Estimates, from a fitted model

Each compound, then its ML-estimated formation enthalpy per atom [eV/atom]
YbLuO3: -3.84
HfAl1.54Zn1.46: -0.44
Im-3m Cs0.9Rb1.1: -0.05
rubidium hexafluorotitanate(IV): -3.44
FeBrO: -1.25
La0.92Tm0.08Au0.991Sb2: -0.83
InS2: -0.58
Al3Pd2Cl13: -1.42
Cd2GeBr4I4: -0.71
beryllium molybdate: -2.32
LiPb2: -0.22
BaSiCl6: -2.07
SrH2O2: -2.01
CoZn: -0.11
Ga5Ir: -0.33
NaMgIn3SbP3: -0.40
Cd3AsI9: -0.47
BaMgSn2O6: -2.50
Ca5Rh2: -0.31
Ia-3 Tl2Se3: -0.23
Cu2FePbSe4: -0.32
Na4OsO5: -1.63
Sc2Rh4S9: -1.05
Pnma Ca3SiO4F2: -3.67